Estimated by a model fitted to DFT

When the Mn interstitial in the first coordination shell of substitutional Ca on the Al site in θ-Al2O3 is calculated with surrogate HSE06, the fixed-charge binding energy for Ca_Al(-1) + Mn_i(0) → Ca_Al–Mn_i(-1) is 0.29 eV.
When substitutional Ge on the Be sublattice next to a Li atom occupying a Be site in wurtzite BeO is calculated with estimated HSE06, the binding energy (positive if they attract) (Ge_Be(+2) + Li_Be(-1) → Ge_Be–Li_Be(+1)) is 1.32 eV.